{"formula": "Al2RhLi", "sg": "P-3m1, #164", "xc": "ML-DFT (r2SCAN)", "least unscreened plasma energy over polarisations [eV]": 6.0}